At the ML-r²SCAN level, Al3GaSe6 (space group Cmc21) shows an effective hole mass of 1.33 mₑ.

According to ML-r²SCAN+rVV10, LiC10N3H9Cl2 (space group No. 5) (remark: without LO-TO splitting) has a highest optical phonon frequency at Γ of 3467 cm⁻¹.

According to ML-HSE06, AgGeSb2 (space group No. 122) has an estimated electronic band gap of 0.00 eV.

At the ML-r²SCAN+rVV10 level, C26H32Cd2Mo6O12 (space group No. 2) shows an effective hole mass of 13.9 mₑ.

According to ML-r²SCAN, MnGa3O2 (space group No. 225) has an estimated electronic band gap of 0.00 eV.

According to ML-r²SCAN, Ti5YN5 (space group No. 12) has a ρ(300 K) of 47 μΩ-cm.

According to ML-r²SCAN+rVV10 with HSE06 band edges, the interface between Bi(0001) and Al-terminated LiAlO2(101) (γ-LiAlO2 structure) has a Schottky barrier to the conduction band of 3.04 eV.

At the ML-r²SCAN level, Ir and Bi on each other's sites in Bi₂Ir₃ (space group #63) (charge: 0) shows a close anti-site pair energy of 2.42 eV.

At the ML-r²SCAN+rVV10 level, BeS(110) (F-43m)/TaN(100) (Fm-3m) (remark: this method failed a lab check) shows a W_sep of 1.02 J/m².

According to ML-DD-RSH-CAM, an arsenic monovacancy in GaAsTe (space group No. 12) (remark: further charges may be stable) has an acceptor ionization energy (0/-) of 0.38 eV.

At the ML-HSE06 + spin-orbit coupling level, the Zn0.1875Cd0.8125Se/AlAs0.375Sb0.625 heterojunction on a (001) AlSb substrate (remark: this method failed a lab check) shows a valence band lineup (first layer measured from the second layer) of -0.96 eV.

According to ML-r²SCAN+U, NbFeO2F4 (space group No. 15) (temperature: 300 K) has a lattice contribution to thermal conductivity in the isotopically pure limit of 3.15 W/m-K.

At the ML-r²SCAN level, amorphous SiBZrTeOxNy (Si:B:Zr:Te = 70:22:4:4, O:N = 60:40) (remark: a learned potential made the glass) shows a total dielectric constant (electronic + ionic) of 5.94.

At the ML-HSE06 level, amorphous Ge41As14S45 (remark: a learned potential made the glass) shows an estimated band gap (tail states excluded) of 2.03 eV.

According to ML-DD-RSH-CAM, chlorine substituting for oxygen in niobium oxynitride (space group No. 14) (remark: further charges may be stable) has a (+/0) donor level above the valence band of 2.85 eV.

According to ML-HSE06 + spin-orbit coupling, the In0.6875Al0.3125As/AlSb heterojunction on a (001) In0.6875Ga0.3125Sb substrate (remark: this method failed a lab check) has a valence band lineup (first layer measured from the second layer) of -0.05 eV.